# Output of a DFT surrogate for possibly hypothetical materials (not calculations)

interface between Ni2P and c-BN(001) / ML-r2SCAN with HSE06 band edges (remark: this method failed a lab check) / electron Schottky barrier: 3.32 eV
TiSnS3(201) [No. 10] / ML-r2SCAN+rVV10 / surface energy per unit area: 0.31 J/m^2
CaPbGeBr6 [P-31c] / ML-hybrid DFT (HSE06) / high-frequency dielectric constant: 4.21
MgPtCuGa [No. 216] / ML-DFT (r2SCAN) / modulus of elasticity in shear: 34.0 GPa